Output of a DFT surrogate for materials that may not exist (not first-principles results)

[ML-DFT-HSE06] Hg₂FeBiS₄ in I-42m, tetragonal, (001) face, from the bulk band edges: valence band maximum below the vacuum level = 5.5 eV